Calculated results with some random noise added

approximate HSE06 hybrid DFT predicts that boron incorporated on the carbon sublattice complexed with sulfur incorporated on the carbon sublattice (BC–SC) in 4H-carborundum has a complex binding energy for B_C^{-} + S_C^{2+} ⇌ (B_C–S_C)^{+} (isolated defects minus complex) of 1.04 eV.
approximate HSE06 hybrid DFT gives platinum at a substitutional site complexed with carbon at an interstitial site (Pt_Si–C_i) in diamond cubic elemental silicon (remark: Pt_Si–C_i(0) can rearrange into a lower defect; the host may rearrange around Pt_Si–C_i(0); Pt_Si–C_i can rearrange into a lower defect) a complex binding energy for neutral pair from neutral constituents (isolated defects minus complex) of 1.86 eV.
approximate HSE06 hybrid DFT predicts that magnesium incorporated on the hafnium sublattice complexed with strontium incorporated on the hafnium sublattice (MgHf–SrHf) in polar orthorhombic hafnium dioxide (Pca21) (remark: the host may rearrange around Mg_Hf–Sr_Hf(0); the host may rearrange around Mg_Hf(+1); the host may rearrange around Sr_Hf(+2)) has a complex binding energy for Fermi level at the host's own trapped hole's level (isolated defects minus complex) of 0.85 eV.
approximate HSE06 hybrid DFT gives carbon incorporated on the nitrogen sublattice complexed with hafnium incorporated on the silicon sublattice (CN–HfSi) in beta-trisilicon tetranitride (P63/m) a complex binding energy for C_N^{+} + Hf_Si^{0} ⇌ (C_N–Hf_Si)^{+} (isolated defects minus complex) of -0.03 eV.
approximate HSE06 hybrid DFT predicts that hafnium incorporated on the indium sublattice complexed with a vacant indium site (HfIn–VIn) in indium gallium zinc oxide (P2/m) (ordered alloy) (remark: the host may rearrange around Hf_In–v_In(+1); Hf_In–v_In can rearrange into a lower defect; the host may rearrange around v_In(0)) has a complex binding energy for Hf_In^{+} + Va_In^{0} ⇌ (Hf_In–Va_In)^{+} (isolated defects minus complex) of 0.86 eV.
approximate HSE06 hybrid DFT gives Ge on Si's site next to Sn on Si's site in α-quartz SiO2 (P3221) a complex binding energy for Ge_Si^{0} + Sn_Si^{-} ⇌ (Ge_Si–Sn_Si)^{-} (isolated defects minus complex) of 0.26 eV.
approximate HSE06 hybrid DFT gives aluminum incorporated on the boron sublattice complexed with beryllium incorporated on the boron sublattice (AlB–BeB) in h-boron nitride (P63/mmc) a complex binding energy for Al_B^{0} + Be_B^{0} ⇌ (Al_B–Be_B)^{0} (isolated defects minus complex) of 0.75 eV.
approximate HSE06 hybrid DFT gives antisite nitrogen on the oxygen sublattice complexed with hydrogen at an interstitial site (N_O–H_i) in disilicon dinitride oxide (Cmc21) a complex binding energy for N_O^{0} + H_i^{+} ⇌ (N_O–H_i)^{+} (isolated defects minus complex) of 0.41 eV.